Machine-learning estimates, not calculations

2H-MoS2 (P63/mmc), Sc on Mo's site next to Si on Mo's site
functional: ML-predicted HSE06
remark: shallow levels aren't counted
ε(−1/−2) − E$_{v}$: 0.56 eV